Within ML-r2SCAN, an amorphous SiO2–HfO2 dielectric stack incorporating a layer of V–Ba–O with cation fractions of 75% V and 25% Ba (remark: a learned potential made the glass; this method failed a lab check; the HfO2 is largely crystalline) is found to have a threshold voltage shift ΔVth of -0.594 V.
Within ML-r2SCAN, an amorphous SiO2–HfO2 dielectric stack incorporating a layer of Lu–Yb–O with cation fractions of 50% Lu and 50% Yb (remark: a learned potential made the glass; this method failed a lab check; the HfO2 is largely crystalline) is found to have a threshold voltage shift ΔVth of -0.262 V.
Within ML-r2SCAN, an amorphous SiO2–HfO2 dielectric stack incorporating a layer of Tb–P–O with cation fractions of 75% Tb and 25% P (remark: a learned potential made the glass; this method failed a lab check; the HfO2 is largely crystalline) is found to have a threshold voltage shift ΔVth of -0.359 V.
Within ML-r2SCAN, amorphous SiO2/HfO2 with an oxide layer of 50% Dy and 50% Po (remark: a learned potential made the glass; this method failed a lab check; the HfO2 is largely crystalline) is found to have a threshold voltage shift ΔVth of -0.721 V.
Within ML-r2SCAN, MnO_x-inserted amorphous SiO2/HfO2 (remark: a learned potential made the glass; this method failed a lab check; the HfO2 is largely crystalline) is found to have a threshold voltage shift ΔVth of -0.412 V.
Within ML-r2SCAN, an amorphous SiO2–HfO2 dielectric stack incorporating a layer of Ba–Ge–O with cation fractions of 50% Ba and 50% Ge (remark: a learned potential made the glass; this method failed a lab check; the HfO2 is largely crystalline) is found to have a threshold voltage shift ΔVth of -0.804 V.
Within ML-r2SCAN, an amorphous SiO2–HfO2 dielectric stack incorporating a layer of B–Ge–O with cation fractions of 75% B and 25% Ge (remark: a learned potential made the glass; this method failed a lab check; the HfO2 is largely crystalline) is found to have a threshold voltage shift ΔVth of -0.151 V.
Within ML-r2SCAN, amorphous SiO2/HfO2 with an oxide layer of 75% Ta and 25% V (remark: a learned potential made the glass; this method failed a lab check; the HfO2 is largely crystalline) is found to have a threshold voltage shift ΔVth of -0.285 V.
amorphous SiO2/HfO2 with an oxide layer of 75% Mo and 25% W was studied in ML-r2SCAN (remark: a learned potential made the glass; this method failed a lab check; the HfO2 is largely crystalline), where its threshold voltage shift ΔVth equals -0.223 V.
an amorphous SiO2–HfO2 dielectric stack incorporating a layer of Sc–Po–O with cation fractions of 75% Sc and 25% Po was studied in ML-r2SCAN (remark: a learned potential made the glass; this method failed a lab check; the HfO2 is largely crystalline), where its threshold voltage shift ΔVth equals -0.556 V.
Within ML-r2SCAN, an amorphous SiO2–HfO2 dielectric stack incorporating a layer of Sm–Nb–O with cation fractions of 75% Sm and 25% Nb (remark: a learned potential made the glass; this method failed a lab check; the HfO2 is largely crystalline) is found to have a threshold voltage shift ΔVth of -0.357 V.
an amorphous SiO2–HfO2 dielectric stack incorporating a layer of Ag–C–O with cation fractions of 75% Ag and 25% C was studied in ML-r2SCAN (remark: a learned potential made the glass; this method failed a lab check; the HfO2 is largely crystalline), where its threshold voltage shift ΔVth equals -0.923 V.
Within ML-r2SCAN, an amorphous SiO2–HfO2 dielectric stack incorporating a layer of Ho–Ga–O with cation fractions of 75% Ho and 25% Ga (remark: a learned potential made the glass; this method failed a lab check; the HfO2 is largely crystalline) is found to have a threshold voltage shift ΔVth of -0.265 V.
Within ML-r2SCAN, amorphous SiO2/HfO2 with an oxide layer of 75% Ac and 25% Ba (remark: a learned potential made the glass; this method failed a lab check; the HfO2 is largely crystalline) is found to have a threshold voltage shift ΔVth of -0.826 V.
amorphous SiO2/HfO2 with an oxide layer of 75% Dy and 25% Gd was studied in ML-r2SCAN (remark: a learned potential made the glass; this method failed a lab check; the HfO2 is largely crystalline), where its threshold voltage shift ΔVth equals -0.401 V.
amorphous SiO2/HfO2 with an oxide layer of 75% Pm and 25% Sm was studied in ML-r2SCAN (remark: a learned potential made the glass; this method failed a lab check; the HfO2 is largely crystalline), where its threshold voltage shift ΔVth equals -0.540 V.